Estimated by a model fitted to DFT

| Formula | Method | Remark | Ideal work of separation [J m-2] |
|---|---|---|---|
| film of Al3Sc(111) on fluorite-type NiSi2(110) | surrogate r²SCAN+rVV10 | this method has passed no lab check, and failed one on pairs that react | 2.38 |
| P3121 IrGe4(10-11) on Fm-3m CaTe(100) | surrogate r²SCAN+rVV10 | this method failed a lab check: work of separation | 0.78 |
| bcc Cr(110) on a hexagonal Hf2S(0001) substrate | surrogate r²SCAN+rVV10 | - | 3.41 |
| rhombohedral Ti8C5(01-12) on a rhombohedral KLaS2(10-14) substrate | surrogate r²SCAN+rVV10 | this method failed a lab check: work of separation | 0.89 |
| body-centered tetragonal In(110) on a tetragonal Zr2Ni(101) substrate | surrogate r²SCAN+rVV10 | - | 2.63 |
| cubic Sc3InN(110) on a fcc Cu(100) substrate | surrogate r²SCAN+rVV10 | - | 2.55 |
| orthorhombic YSi(111) on a tetragonal NbPd3(001) substrate | surrogate r²SCAN+rVV10 | - | 3.32 |
| Ca(111) on W2B(101) (CuAl2 structure) | surrogate r²SCAN+rVV10 | this method has passed no lab check, and failed one on pairs that react | 2.59 |
| film of Au(001) on rutile-type RuO2(110) | surrogate r²SCAN+rVV10 | this method has passed no lab check, and failed one on pairs that react | 1.35 |
| trigonal La2O2S(01-11) on a tetragonal BaTiO3(100) substrate | surrogate r²SCAN+rVV10 | - | 1.6 |
| tetragonal Si3Ge(210) [diamond structure (310)] on a tetragonal MgH2(101) substrate | surrogate r²SCAN+rVV10 | - | 1.38 |
| orthorhombic ZrGeTe4(010) on a cubic Li2AgSb(110) substrate | surrogate r²SCAN+rVV10 | - | 0.51 |